Output of a DFT surrogate for possibly hypothetical materials:

NaTaO₃ (sodium tantalum oxide) (R3c, no. 161), Naᵢ defect, in the growth environment that most promotes this defect; ML-r²SCAN with HSE06 band edges (remark: further charges may be stable); E_form (E_F at midgap) 0.26 eV
VReSi₄ (P6₄22, no. 181), Va_Re defect, in the growth environment that most promotes this defect; ML-r²SCAN with HSE06 band edges (remark: further charges may be stable); E_form (E_F at midgap) 2.17 eV
double perovskite calcium orthotellurate, La_Ca defect, in the growth environment that most promotes this defect; ML-r²SCAN with HSE06 band edges (remark: further charges may be stable); E_form (E_F at midgap) -0.08 eV
CaSi4(PO4)6 (Amm2), O vacancy, in the growth that favours it most; ML-r²SCAN with HSE06 band edges (remark: further charges may be stable); E_form (E_F at midgap) 1.30 eV